Output of a DFT surrogate for materials that may not exist (not simulated directly):

Calculations on LaPrPt6O12 in Cmmm with ML-HSE06 (remark: 4f levels left out) yield an estimated band gap of 0.09 eV.
With ML-HSE06, we obtain for the (20-1) surface of NiCr2Se4 in C2/m (from the bulk band edges) an ionization energy of 5.70 eV.
With ML-r2SCAN, we obtain for Ga3AlTa12O36 (100) in Cm an ionization energy of 7.40 eV.
Calculations on a P monovacancy in Zn2Si2AsP3 in C2 with ML-DD-RSH-CAM (remark: further charges may be stable) yield a transition level above valence band (+1/0) of 0.86 eV.
Calculations on Sn4As3 on β-Ga2O3(100) with ML-r2SCAN with HSE06 band edges (remark: this method failed a lab check) yield an electron barrier of 0.66 eV.
With ML-r2SCAN+U, we obtain for Pr2MoO6 in I41/acd a formation energy of -3.11 eV/atom.
Calculations on Ho2LaGa7Ta2 in P6_3/mmc with ML-r2SCAN yield a bulk modulus of 106 GPa.
Calculations on Pt5Hf4SnS20 in C2/m with ML-r2SCAN+rVV10 yield a shear modulus of 23.0 GPa.
Calculations on the (010) surface of HfTiSi10N16 in Pca21 (from the bulk band edges) with ML-HSE06 yield an ionization energy of 6.57 eV.
With ML-r2SCAN, we obtain for Ga2ZrHfPd in P4/mmm a shear modulus of 64 GPa.
With ML-r2SCAN+rVV10, we obtain for glassy Ge21Si15Se64 (remark: a learned potential made the glass) a density of 3.83 g/cm³.
With ML-r2SCAN, we obtain for Ca2PbGeN4 (110) in Pmn2_1 (from the bulk band edges) an ionization energy of 3.54 eV.
With ML-r2SCAN+rVV10, we obtain for glassy Si0.62Al0.32Ba0.06O1.004N0.517 (remark: a learned potential made the glass) a Young's modulus of 129 GPa.
With ML-r2SCAN+rVV10, quasi-harmonic to first order, we obtain for Cs10Zn2GeBr4O7 in Pnma a mean linear thermal expansion at 300 K by r2SCAN of 26.0 10⁻⁶/K.
With ML-r2SCAN with hybrid band edges, we obtain for Ga2O3 on GaN (remark: a learned potential made the glass; this method failed a lab check) an electron barrier of 0.35 eV.
With ML-r2SCAN, we obtain for ZrPtAl in P-62m a phonon-limited resistivity at 300 K of 65 μΩ cm.
With ML-r2SCAN, we obtain for Ba2PdIn3 in Fmmm a shear modulus of 13.8 GPa.
With ML-r2SCAN, we obtain for Ba4Y2Cu7O14 in Cm a shear modulus of 46.7 GPa.
With ML-r2SCAN with hybrid band edges, we obtain for Al0.5Sc0.5O0.91N0.39 on AlGaAs2 (remark: a learned potential made the glass; this method failed a lab check) an electron barrier of 1.14 eV.
With ML-r2SCAN, we obtain for Ca2Ni4Zn3 in Cmce a bulk modulus of 96 GPa.
With ML-HSE06 + spin-orbit coupling, we obtain for the interface of Cd0.5625Zn0.4375Se with In0.5Al0.5As0.125P0.875, (001) orientation, at the in-plane lattice constant of GaAs (remark: this method failed a lab check) an electron barrier from the first layer into the second of 0.63 eV.
Calculations on Am2GdO3 (10-12) in P-3m1 with an ML model of the study of adsorption in HSE06 (starting from r2SCAN's structures) yield an adsorption energy of H by HSE06 of -0.64 eV.
Calculations on ML GaS contacted by WSi2(110) with ML-r2SCAN+rVV10 with HSE06 band edges (remark: this method failed a lab check) yield an electron barrier of 0.59 eV.
Calculations on B0.9Er0.1O1.5 on GaN with ML-r2SCAN with hybrid band edges (remark: a learned potential made the glass; this method failed a lab check; 4f levels left out) yield an electron barrier of 4.27 eV.